compound & symmetry & method & dielectric loss factor ε″ at 633 nm wavelength \\
\hline
tetragonal SnGa2Rh5Ca2 & P4/mbm & ML-r2SCAN & 18.3 \\